Values estimated by a neural network:

[ML-r2SCAN+rVV10] ZrN2 [R3m]: cv at 298 K = 0.446 kJ/(kg K)
[ML-r²SCAN] CuBiAl4S8 [R3m]: cv at 298 K = 0.492 kJ/(kg K)
[ML-r²SCAN] La3NiAg [P-3m1]: Fermi-level DOS including spin-orbit effects = 0.94 per eV per atom
[ML-r²SCAN] LaSmTa2Ti2Ge4 [R-3m]: 550 nm reflectance = 48.7 %